However they are worded, all statements below give machine-learned estimates of the named method's results, not calculations or measurements. Some random noise has been added.

Within the ML-r2SCAN+rVV10 approximation, the impurity-modified work of separation for the Al(111)/MgF2(110) interface after the addition of 8.8e14 Cr atoms per square centimetre (remark: this method failed a lab check: a work of adhesion's change between two substrates) takes the value 0.7 J m-2.
For the interface between CuAu(101) and YOF(0001) containing Mn at a coverage of 0.56 ML (remark: not checked against measurements), we find the ML-r2SCAN impurity-modified work of separation to be 0.5 J m-2.
Checked the ML-r2SCAN+rVV10 interfacial work of separation for the interface between W(110) and LaScO3(100) containing 6.6e14 C atoms per square centimetre (remark: this method failed a lab check: a work of adhesion's change between two substrates) and got 1.7 J m-2.
For a system consisting of Os(0001) on ε-TaN-type TaN(10-11) with F at 1/2 monolayer coverage trapped beneath the film (remark: not checked against measurements), the ML-r2SCAN relaxed adhesion energy (work per area to split the interface, minimized over which surface keeps the impurity) is about 0.1 J m-2.
Entry for Pb(001) bonded to B-terminated NbB2(0001) with Cl impurities at 4.0e14 cm⁻² in between (remark: this method has passed no lab check, and failed one on pairs that react): ML-r2SCAN+rVV10 work of separation = 1.26 J m-2.
Going by ML-r2SCAN+rVV10, the interfacial work of separation for Cr(110) on Pd2Si(11-21) with 12.2 atoms/nm² of Si trapped beneath the film (remark: this method has passed no lab check, and failed one on pairs that react) should be 2.6 J m-2.
In the ML-r2SCAN description of Pd(111)/WC-terminated W2C(110) with 5.0 S atoms per square nanometre between film and substrate (remark: not checked against measurements), the relaxed separation energy per unit area is 1.6 J m-2.
ML-r2SCAN predicts the separation energy per unit area (after relaxation, impurity kept on the side that minimizes the energy) for Sn(100) on Sc-terminated ScB2(0001) with N impurities at 9.0e14 cm⁻² where the two meet (remark: not checked against measurements) to be about 1.6 J m-2.
System: TiN(001) on rock salt-type TaN(110) with Zr at 0.54 monolayer coverage where the two meet (remark: this method has passed no lab check, and failed one on pairs that react); functional: ML-r2SCAN+rVV10; work of separation (relaxed separated slabs minus the joined interface, per unit area, with the impurity on its preferred side): 2.3 J m-2.
For LaAlO3(10-14) covered first with Cl at a coverage of 1/4 ML and then with Ag(111) (remark: not checked against measurements), the interfacial work of separation at the ML-r2SCAN level of theory is 0.45 J m-2.
The predicted impurity-modified work of separation for an interface holding B at a dose of 2.5e14 cm^-2 between Sc(0001) and Ta-terminated Ta2B(001) (remark: this method has passed no lab check, and failed one on pairs that react), using ML-r2SCAN+rVV10, is about 3.9 J m-2.
[ML-r2SCAN] The film-substrate work of separation (including relaxation, with the impurity remaining on the surface where it is more stable) for the Ir(001)/Bi2O3(010) boundary decorated with 4.1e14 C atoms per square centimetre (remark: not checked against measurements) is 0.6 J m-2.
